We used a machine-learned model to estimate what the named method would give for every value below; these are not calculations or measurements. Some random noise has been added.

Within ML-HSE06 hybrid DFT, the binding energy of the added interstitial for interstitial Au trapped by the vacancy-centred ZnV cluster in Ge (remark: all defects neutral) comes to about 4.3 eV.
The entry for the amorphous AlLaO3/Ge(001) heterointerface hosting interstitial N (remark: an idealized interface; a learned potential made the glass) records the ML-r2SCAN meta-GGA dopant segregation energy (positive if the dopant prefers the semiconductor interior to every interface site) as -2.06 eV.
If ML-r2SCAN meta-GGA is used for the Rh(001)/AlF3(10-10) interface with 13.3 Cl atoms per square nanometre (remark: not checked against measurements), the resulting relaxed work of separation is about 0.03 J/m^2.
Here the E_bind (neutral defects, energy cost of separating the pair) for a Zn-for-Cu substitution complexed with a Ga-for-Cu substitution (Zn_Cu–Ga_Cu) in cuprite Cu2O is given by ML-HSE06 hybrid DFT as 1.0 eV.
What does ML-HSE06 hybrid DFT give for the binding energy (positive if they attract) (between neutral defects) of the Fe_Ga–Bi_O center in beta-gallia? about 0.9 eV.
The ML-r2SCAN meta-GGA data give the bulk-to-interface transfer energy (dopant energy at the best interface site minus that in the semiconductor) for Sc at an interstitial site located at the Si(001)/La5Si3 boundary (remark: an idealized interface) as about -1.6 eV.
With exchange and correlation described by ML-HSE06 hybrid DFT, the complex binding energy (neutral pair from neutral constituents, isolated defects minus complex) for Se on S's site next to interstitial O in 2H-WS2 (P63/mmc) is -0.03 eV.
ML-r2SCAN meta-GGA puts the bulk-to-interface segregation energy for an interface between Pt7Cu and SiGe(110) containing a single H interstitial (remark: an idealized interface) at -1.8 eV.
For reference, the ML-r2SCAN meta-GGA bulk-to-interface segregation energy for the V3Ge (relaxed from COD 1538974)/SiGe(001) interface with one F atom in an interstitial position (remark: an idealized interface) is -1.1 eV.
For an extra Pd atom between lattice sites at an interface site in the YGe/Si(001) stack (remark: an idealized interface), we find the ML-r2SCAN meta-GGA segregation energy per dopant atom to be -1.4 eV.
The predicted work of adhesion (energy per area to part the interface into relaxed surfaces, leaving the impurity where the energy is lower) for the Ag(001)/SnO2(110) boundary decorated with 1.4e15 H atoms per square centimetre (remark: not checked against measurements), using ML-r2SCAN meta-GGA, is 0.1 J/m^2.
If ML-r2SCAN meta-GGA is used for Pt(001) on IrO2(100) with a sheet density of 1.2e15 O atoms per cm² trapped beneath the film (remark: not checked against measurements), the resulting relaxed work of separation is 1.7 J/m^2.
